tetragonal Ca₂Ni₆As₃PdPb [I4/mmm, no. 139] by ML-r2SCAN => lowest plasma frequency 2.3 eV
CaLaCoO4 [P21] by ML-r2SCAN+U => hole mass (along c) 2.7 m_e
Pb3ZrTi2O9 [Cm], F on O's site, in the growth that favours it most by ML-r2SCAN with HSE06 band edges (remark: further charges may be stable) => formation energy with Fermi level at valence band top (charge -1) 5.0 eV
sphalerite ZnTe, Li on the Zn site (LiZn) by ML-DD-RSH-CAM (remark: further charges may be stable) => transition level below conduction band (0/-1) 2.4 eV
orthorhombic Ti₃Zn₃Ni₄Pd₂ [Cmcm, no. 63] by ML-r2SCAN => interband ε2 (3 eV) 20
monoclinic IrGa₃ [Cm, no. 8], neutral Ir monovacancy (VIr), Ir-rich by ML-r2SCAN => unrelaxed formation energy 2.6 eV
orthorhombic Th₄InBiN [Cmcm, no. 63] by ML-r2SCAN+rVV10 => density 11 g/cm³
hexagonal HfSe [P6₃/mmc, no. 194] by ML-r2SCAN => sunlight absorbed by an opaque piece 46 %
rhombohedral Sc₄PdPtBi₂ [R3̄m, no. 166] by ML-r2SCAN => permittivity at 633 nm (ε2) 15
orthorhombic Y₆Ga₂Bi [Immm, no. 71] by ML-r2SCAN => elastic constant (C66) 39 GPa
NaP4N7 [Pnma] by ML-r2SCAN shifted to the HSE06 gap => Abbe number 46
AuIrGa [C2] by ML-r2SCAN => colour CIELAB (L*) 78
Ta2Fe15B6W [I4/mcm] by ML-r2SCAN => interband ε2 (1.25 eV) 34
rhombohedral NaNbO₃ [R3c, no. 161] by ML-r2SCAN, of the electrons alone, at long wavelengths => refractive index 2.2
tetragonal Ba₂La₆Zn₃Te₂As₆S₃ [I4̄, no. 82] by ML-r2SCAN => predicted least direct gap slope with log volume 1.3 eV
tetragonal Sr₅TeSe₄ [I4/m, no. 87] by ML-r2SCAN+rVV10 and r2SCAN => hole polaron mass 1.0 m_e
orthorhombic KCaSCl [Pnma, no. 62] by ML-r2SCAN => minimum lattice thermal conductivity 0.67 W/(m K)
SrMg2As2 [P-3m1] by ML-r2SCAN+rVV10 and r2SCAN => hole polaron binding 28 meV
monoclinic NaCuGaF₆ [C2, no. 5] by ML-r2SCAN shifted to the HSE06 gap => birefringence at long wavelengths 0.04
trigonal ScZnRh₂Ga₂ [P3̄m1, no. 164] by ML-r2SCAN => interband ε2 (0.5 eV) 50
BaTi5O11 [P21/c] by ML-r2SCAN => strongest infrared line 279 cm-1
tetragonal TiCoPtAl [I4̄m2, no. 119] by ML-r2SCAN => hydrostatic bulk modulus 199 GPa
Sc4Se2S [Cmmm] by ML-r2SCAN (remark: probably metallic, and in good metals electrons carry most of the heat) => minimum lattice thermal conductivity 0.9 W/(m K)
hexagonal Zr₂ScSiNi₃As₂ [P6̄2m, no. 189] by ML-r2SCAN => resistivity times mean free path along best axis 19 ×10⁻¹⁶ Ω m²
monoclinic AuSb₂Te₂ [C2/m, no. 12] by ML-r2SCAN+rVV10 => interband ε2 (1.5 eV) 39
trigonal Sr₅Bi₂Te₂Se₆ [P3̄m1, no. 164] by ML-r2SCAN+rVV10 => universal anisotropy index 0.9
HfRhAs [F-43m] by ML-HSE06 => volume 18 Å³/atom
PdCu7 [Fm-3m] by ML-r2SCAN => permittivity at 633 nm (ε2) 14
La3Rh3Sb4 [I-43d] by ML-r2SCAN => elastic constant (C12) 73 GPa
NiBeTe2 [Pna21] by ML-r2SCAN+rVV10 and r2SCAN => strongest infrared line's intensity 198 km/mol
GePt2Cu [P4/mmm] by ML-r2SCAN => elastic constant (C12) 167 GPa
monoclinic Sr₃P₃N₇ [P2/c, no. 13] by ML-r2SCAN => refractive index 2.0